# Neural-network predictions for materials that may not exist (not simulated directly)

Na3Cr2Br9 (space group P-1) / ML-r2SCAN+U+rVV10 / longitudinal sound speed: 2.7 km/s
Al3Mo4Pt6W8 (space group C2/m) / ML-DFT-r2SCAN / interband ε2 (2 eV): 31